Estimated by a model fitted to DFT

crystal & method & remark & work of separation [J/m²] \\
\hline
RuS$_{2}$(100) [Pa$\bar{3}$]/InGaP$_{2}$(001) [P$\bar{4}$m2] [zincblende (100)] interface & surrogate r²SCAN+rVV10 & - & 1.48 \\
Ru(10$\bar{1}$1) [P6$_{3}$/mmc]/CoSn(20$\bar{2}$1) [P6/mmm] interface & surrogate r²SCAN+rVV10 & - & 4.13 \\
Mo$_{5}$Si$_{3}$(101) [I4/mcm]/YPt$_{2}$(111) [Fd$\bar{3}$m] interface & surrogate r²SCAN+rVV10 & - & 3.76 \\
Sr$_{4}$P$_{2}$O(110) [I4/mmm]/AlSb(110) [F$\bar{4}$3m] interface & surrogate r²SCAN+rVV10 & - & 0.87 \\
Tl(0001)/FeB-type ZrSi(111) & surrogate r²SCAN+rVV10 & this method has passed no lab check, and failed one on pairs that react & 1.38 \\
Tl(0001)/rock salt-type NaCl(001) & surrogate r²SCAN+rVV10 & this method failed a lab check: a work of adhesion's change between two substrates & 0.3 \\
P4/mmm FePt(001) on P63/mmc Sc2O2S(0001) & surrogate r²SCAN+rVV10 & this method failed a lab check: work of separation & 1.65 \\
BaAg$_{2}$(011) [Imma]/TaNi$_{3}$(010) [Pmmn] interface & surrogate r²SCAN+rVV10 & - & 2.49 \\
ScNiBi(110) [F$\bar{4}$3m]/Zn$_{2}$SnO$_{4}$(100) [Imma] [spinel (110)] interface & surrogate r²SCAN+rVV10 & - & 2.17 \\
BaCu$_{4}$S$_{3}$(011) [Cmcm]/Al$_{2}$O$_{3}$(0001) [R$\bar{3}$c] interface & surrogate r²SCAN+rVV10 & - & 0.89 \\
LaMg(100) [Pm$\bar{3}$m]/Cr$_{2}$AlC(0001) [P6$_{3}$/mmc] interface & surrogate r²SCAN+rVV10 & - & 2.82 \\
NbAu$_{2}$(11$\bar{2}$0) [P6/mmm]/ZrW$_{2}$(100) [Fd$\bar{3}$m] interface & surrogate r²SCAN+rVV10 & - & 4.83 \\
Pm-3m BaMoO3(100) on P63/mmc LaSeF(10-10) & surrogate r²SCAN+rVV10 & this method failed a lab check: work of separation & 1.02 \\
Fd-3m ZrMo2(111) on R3m InSe(0001) & surrogate r²SCAN+rVV10 & this method failed a lab check: work of separation & 2.09 \\
Pd(111) [Fm$\bar{3}$m]/AlAs(100) [F$\bar{4}$3m] interface & surrogate r²SCAN+rVV10 & this method failed a lab check: work of separation & 3.24 \\
Ag(111) [Fm$\bar{3}$m]/Rb$_{2}$TeCl$_{6}$(100) [Fm$\bar{3}$m] interface & surrogate r²SCAN+rVV10 & this method failed a lab check: work of separation & 0.27 \\
MgTe(10$\bar{1}$0) [P6$_{3}$mc]/Th$_{2}$N$_{2}$Te(101) [I4/mmm] interface & surrogate r²SCAN+rVV10 & - & 0.72 \\
InTe(111) [Fm$\bar{3}$m]/GeSe(100) [Pnma] interface & surrogate r²SCAN+rVV10 & this method failed a lab check: work of separation & 0.44 \\
Pd$_{3}$Sn(111) [Pm$\bar{3}$m]/RhSi(111) [P2$_{1}$3] interface & surrogate r²SCAN+rVV10 & - & 3.03 \\
WC(10$\bar{1}$1) [P$\bar{6}$m2]/Ba$_{2}$PbO$_{4}$(112) [I4/mmm] interface & surrogate r²SCAN+rVV10 & this method failed a lab check: work of separation & 3.23 \\
Si(110) [Fd$\bar{3}$m]/TeO$_{3}$(01$\bar{1}$2) [R$\bar{3}$c] interface & surrogate r²SCAN+rVV10 & - & 4.64 \\
Ge$_{2}$As$_{2}$Te$_{5}$(0001) [P$\bar{3}$m1]/Cs$_{2}$ZrCl$_{6}$(111) [Fm$\bar{3}$m] interface & surrogate r²SCAN+rVV10 & - & 0.23 \\
Fddd TiSi2(111) on P63/mmc K3P(0001) & surrogate r²SCAN+rVV10 & this method failed a lab check: work of separation & 0.8 \\
Ni(111) [Fm$\bar{3}$m]/NiS(11$\bar{2}$0) [R3m] interface & surrogate r²SCAN+rVV10 & - & 2.64 \\